tetragonal Ga3CaBa2Ge4 (space group No. 115)
functional: ML-r2SCAN meta-GGA
spectral position of the reflectivity minimum: 588 nm

monoclinic Al2CaS4 (space group No. 10)
functional: ML-r2SCAN meta-GGA
largest phonon band gap: 20 1/cm